ML estimates for real and hypothetical materials (not first-principles results):

[ML-r2SCAN+rVV10 with HSE06 band edges] F-43m CuBr (110) deposited on Fm-3m BaO (100): valence band offset ΔE_v (positive if lower in BaO) = -0.03 eV
[ML-r²SCAN] Sc10Pb4C3 (110) surface [I4/mmm, no. 139]: surface energy per unit area = 1.26 J/m²
[ML-r²SCAN] KBeSb4 (101) surface [Pnma, no. 62]: surface energy per unit area = 0.38 J/m²
[ML-HSE06 + spin-orbit coupling] interface of Si0.6875Ge0.1875Sn0.125 with Zn0.3125Mg0.6875S0.8125Te0.1875 (substrate: Si0.625Ge0.375(001)) (remark: this method failed a lab check): conduction band offset ΔE_c (positive if lower in Si0.6875Ge0.1875Sn0.125) = 0.37 eV
[ML-DD-RSH-CAM with spin-orbit coupling] Sc23TcSe24S24 [P1]: predicted energy gap = 1.70 eV
[ML-HSE06] Bi2O2(SO4) [C2/c, no. 15] (remark: without LO-TO splitting): top zone-centre optical mode = 1121 cm⁻¹
[ML-r2SCAN with HSE06 band edges] Ti2N/Ge (100) Schottky junction (remark: this method failed a lab check): Schottky barrier height for electrons = 0.54 eV
[ML-HSE06] Sr3AlSb3 [Cmce, no. 64], Se_Sb center (remark: further charges may be stable): (+/0) defect level above the top of the valence band = 1.02 eV
[ML-r2SCAN+D3] amorphous Se0.77Si0.14Ga0.09 (remark: a learned potential made the glass): predicted E_g (without band tails) = 1.62 eV
[ML-r²SCAN] BaCuAgBiSb [P4/nmm], (112) surface: O adsorption energy (r2SCAN) = 0.37 eV
[ML-r²SCAN] BeAlSiO3N (110) surface [Pm, no. 6]: ionization potential (IP) = 6.36 eV
[ML-r2SCAN+rVV10] Mg2CdBaTe4 (102) surface [I-42m, no. 121], from the bulk band edges: ionization potential (IP) = 5.31 eV